Output of a DFT surrogate for possibly hypothetical materials

Calculations on Sb vacancy in Ba3Sr3Sb2P2 [P63/mmc] with ML-hybrid DFT (HSE06) (remark: further charges may be stable) yield a donor level (+1/0) above Ev of 1.4 eV.

With ML-DFT (r2SCAN), we obtain for Fe(Al) in Al₂O₃ [R-3c, #167] (remark: further charges may be stable) a donor level (+1/0) above Ev of 1.5 eV.